Estimated by a model fitted to DFT

crystal	case	functional	pair binding energy at total charge +2 [eV]
4H-SiC	Be_Si-Li_C pair	ML-HSE06	3.27